# Values estimated by a neural network for possibly hypothetical materials

According to ML-r2SCAN with HSE06's shift, amorphous Hf50Y27Ca23 oxynitride with 26% N (remark: a learned potential made the glass; this method failed a lab check) has a predicted E_g (Tauc) of 3.71 eV.
According to ML-r2SCAN with HSE06's shift, amorphous Hf82Sr18 oxynitride with 74% N (remark: a learned potential made the glass; this method failed a lab check) has a predicted E_g (Tauc) of 2.89 eV.